Crystal	Space group	Functional	Result
Bi(IO3)(SO4)	P21/c	ML-r²SCAN+rVV10	hole effective mass 3.9 mₑ
Sc6Mn2Sn	Immm	ML-r2SCAN	plasma energy 1.50 eV